Estimates for ideal, clean interfaces

Formula  Theory  Remark  Work of separation [J/m²]
orthorhombic Cr3C2(001)/high-temperature BaSiO3(001) stack  surrogate r²SCAN+rVV10  this method failed a lab check: work of separation  1.06
Fm-3m CeO2(110) on Ia-3 Gd2O3(110)  surrogate r²SCAN+rVV10  -  2.45
Tl(0001) on top of CaTiO3(100)  surrogate r²SCAN+rVV10  this method failed a lab check: a work of adhesion's change between two substrates  0.47
Be(0001) on In2O3(01−12) (corundum structure)  surrogate r²SCAN+rVV10  this method failed a lab check: a work of adhesion's change between two substrates  2.02
tetragonal FePt(101)/tetragonal SnO2(100) stack  surrogate r²SCAN+rVV10  this method failed a lab check: work of separation  1.84
cubic pyrochlore Ca2Nb2O7(110)/bixbyite Dy2O3(110) stack  surrogate r²SCAN+rVV10  -  1.43
cubic MgAu(110)/orthorhombic LaAsTe(001) stack  surrogate r²SCAN+rVV10  this method failed a lab check: work of separation  1.04
tetragonal Ca4As2O(001)/cubic CsHgF3(100) stack  surrogate r²SCAN+rVV10  -  2.57